Surrogate-model predictions for known or invented materials (not calculations)

Crystal; Space group; Theory; low-frequency dielectric constant
hexagonal K2Ti4O9; P63/m, no. 176; ML-r²SCAN0; 18
MgCoBO4; Pnma; ML-DFT (r2SCAN); 8
cubic Ni7VO8; Fm-3m, no. 225; ML-DFT (r2SCAN); 13
monoclinic ordered Mg0.25Cd0.5Zn0.25S; Pc, no. 7; ML-DFT (r2SCAN); 8